{"compound": "amorphous Co37Mg34Lu29 oxide", "method": "ML-r²SCAN+rVV10", "remark": "a learned potential made the glass", "Young's modulus (Y) [GPa]": 111}
{"compound": "TeO2-La2O3-MgO glass (18.3 mol% La2O3 and 15.4 mol% MgO, balance TeO2)", "method": "ML-r²SCAN+rVV10", "remark": "a learned potential made the glass", "Young's modulus (Y) [GPa]": 50.3}
{"compound": "B32Si46Zr22 glass", "method": "ML-r2SCAN", "remark": "a learned potential made the glass; the modulus is about 15% above a fully relaxed glass's", "Young's modulus (Y) [GPa]": 140}
{"compound": "Hf0.55Si0.24Ti0.21O2 glass", "method": "ML-r²SCAN+rVV10", "remark": "a learned potential made the glass", "Young's modulus (Y) [GPa]": 117}